Machine-learning estimates, not calculations

diamond cubic Si (Fd-3m), Sn on Si's site next to interstitial Fe by ML-HSE → binding energy (positive if they attract) (Sn_Si(0) + Fe_i(0) → Sn_Si–Fe_i(0)) -0.01 eV
zinc-blende GaAs (F-43m), As on Ga's site next to Fe on Ga's site by surrogate HSE → binding energy (positive if they attract) (As_Ga(+1) + Fe_Ga(-1) → As_Ga–Fe_Ga(0)) 0.39 eV